In place of calculations or measurements, all entries below give a machine-learned model's estimate of what the named method would yield. Some random noise has been added.

This section concerns Zn substituting for Si located at the Si(110)/CoSi2 boundary (remark: an idealized interface), whose segregation energy (energy change on moving the dopant from inside the semiconductor to its most stable interface site) in ML-r2SCAN is -1.5 eV.
ML-HSE06 puts the defect-pair binding energy (all species neutral, positive for attraction) for the Sn-on-Mo substitution in the first coordination shell of an adsorbed Ti atom in monolayer MoSe2 at 2.64 eV.
As for Ta(110) on CaF2(111) (fluorite structure) with 7.9 atoms of F per square nanometre between them (remark: not checked against measurements), the work of separation with ML-r2SCAN comes out at about 0.7 J/m².
We consider an interstitial O atom adjacent to Mg occupying one W site in WS2 (P63/mmc), for which the ML-HSE06 neutral complex binding energy is 0.8 eV.
ML-r2SCAN puts the dopant segregation energy (best interface site relative to the semiconductor interior, negative if the interface is preferred) for La (fcc) on Si(110) with Hf at an interstitial site at the interface (remark: an idealized interface) at -2.45 eV.
This section concerns the 1NN complex of As on the O sublattice with La substituting for Ti in rutile TiO2, whose defect binding energy (pair and separate parts all uncharged, positive means bound) in ML-HSE06 is 1.31 eV.
We report the ML-HSE06 interstitial binding energy (relative to the existing neutral cluster and a distant neutral interstitial, positive if bound) for an extra Ta atom between lattice sites attached to the vacancy-dopant cluster B3V in Ge as 5.3 eV.
For Fe(110) bonded to O-ended PdCoO2(0001) (delafossite structure) with 1.3e15 atoms/cm² of Mg in between (remark: not checked against measurements), ML-r2SCAN gives the relaxed work of separation (impurity left on the energetically preferred surface) as 3.7 J/m².
